Estimates, from a fitted model

For each compound: ML-estimated volume per atom [Å^3]; ML-estimated Debye temperature [kelvins]; ML-estimated incompressibility [GPa]; ML-estimated linear coefficient of thermal expansion [10⁻⁶/K]; ML-estimated formation enthalpy [eV/at.]
Br7Co6Sb5 (space group #205) = 21.9 230 49.8 19.2 -0.43
BaIn2Te4 = 37.3 150 21.6 16.2 -0.89
FeH6C6S2Br2N2 = 14.23 220 13.0 22.5 -0.12
MnO10Pb2Ti2 = 11.59 440 171 6.4 -2.04
AsLaO6Pd = 12.85 410 138 6.9 -1.93
LiTcO4·3H2O = 10.02 340 22.4 32.5 -1.26
Zr3Co0.9Ni0.1 = 19.86 280 106 9.4 -0.26
C4CaCdN4Se4 = 21.7 180 14.4 18.3 -0.05
Ba3La7 = 45.4 130 16.8 12.9 -0.02
Ca4Cl6Co (space group #128) = 25.2 270 30.8 22.5 -2.24
Li2MnS4Si = 19.85 350 50 10.5 -1.23
Li0.92H0.08AlSiO4 = 11.60 640 84 7.4 -3.15
Cu2EuSe3 = 21.5 200 60 14.0 -0.95
F6LiSbSe2 (space group #15) = 16.51 210 22.5 28.3 -2.01
CFKMgO3 (space group #189) = 12.50 500 65 17.4 -2.52
Br4S (space group P31c) = 33.0 110 8.0 38.4 -0.13
gadolinium disulfide = 20.7 310 86 13.5 -1.96
InSb0.87P0.13 = 32.8 210 50 5.4 -0.17
InSmSr2Te5 = 33.8 180 33.5 14.0 -1.43
In1.94Ga0.06Te3 = 35.3 160 25.0 11.1 -0.45
RhAsO0.06S3.94 = 20.6 270 34.0 12.0 -0.36
potassium aluminium molybdate = 15.67 340 32.7 19.0 -2.36
Y0.96In1.04O3 = 13.98 450 163 8.2 -2.91
Al2O7Ti2 = 11.16 680 155 6.1 -3.32